Surrogate-model predictions

Crystal & Symmetry & System & Functional & Migration barrier [eV] \\
\hline
SiC & F-43m & W migration by the interstitial mechanism, 3C, charge +2 & surrogate r2SCAN meta-GGA & 1.81 \\